# Values estimated by a neural network

AsH9C2SN4O4 (space group P1) by ML-r²SCAN+SOC => CB spin splitting 0.0 meV